1. Al0.0625Ga0.9375As0.375P0.625/In0.3125Al0.6875As on InP(110): ML-HSE06+SOC estimated Eg(Al0.0625Ga0.9375As0.375P0.625) 0.7 eV
2. Zn0.125Cd0.875Se/Cd0.625Mg0.375S0.6875Se0.3125 on Zn0.125Cd0.875Se(001): ML-HSE06+SOC estimated Eg(Zn0.125Cd0.875Se) 1.5 eV